Neural-network predictions for possibly hypothetical materials (not simulated directly).

Calculations on a-Sb58S42 (at.%) with ML-r2SCAN+D3 (remark: a learned potential made the glass) yield an energy of formation (E_form) of -0.1 eV/atom.

With ML-DFT-r2SCAN, we obtain for amorphous La61Si21Ti18 oxide (remark: a learned potential made the glass) an energy of formation (E_form) of -3.5 eV/atom.

Calculations on a-SiO2–La2O3–Ta2O5 (70.1 mol% SiO2, 21.4 mol% La2O3, 8.4 mol% Ta2O5) with ML-DFT-r2SCAN (remark: a learned potential made the glass) yield an energy of formation (E_form) of -3.2 eV/atom.

Calculations on amorphous Se44Ca28Ta16Al12 oxide with ML-DFT-r2SCAN (remark: a learned potential made the glass) yield an energy of formation (E_form) of -2.4 eV/atom.

Calculations on a-Si10As67Se23 (at.%) with ML-r2SCAN+D3 (remark: a learned potential made the glass) yield an energy of formation (E_form) of 0.0 eV/atom.

Calculations on amorphous S25Ge15Si13Ga47 with ML-r2SCAN+D3 (remark: a learned potential made the glass) yield an energy of formation (E_form) of -0.4 eV/atom.

With ML-DFT-r2SCAN, we obtain for a-Al2O3–MgO–Sc2O3 (28.6 mol% Al2O3, 49.6 mol% MgO, 21.8 mol% Sc2O3) (remark: a learned potential made the glass) an energy of formation (E_form) of -3.2 eV/atom.

Calculations on a-As60Te40 with ML-r2SCAN+D3 (remark: a learned potential made the glass) yield an energy of formation (E_form) of 0.1 eV/atom.

Calculations on a-Ga6As14Te17S63 (at.%) with ML-r2SCAN+D3 (remark: a learned potential made the glass) yield an energy of formation (E_form) of -0.1 eV/atom.

With ML-DFT-r2SCAN, we obtain for amorphous Si47Sr43La10 oxide (remark: a learned potential made the glass) an energy of formation (E_form) of -3.2 eV/atom.

Calculations on amorphous Si55Y45 oxynitride with 36% N with ML-DFT-r2SCAN (remark: a learned potential made the glass) yield an energy of formation (E_form) of -2.6 eV/atom.

Calculations on a-SiO2–Al2O3–Ta2O5 (83 mol% SiO2, 11.7 mol% Al2O3, 5.3 mol% Ta2O5) with ML-DFT-r2SCAN (remark: a learned potential made the glass) yield an energy of formation (E_form) of -2.9 eV/atom.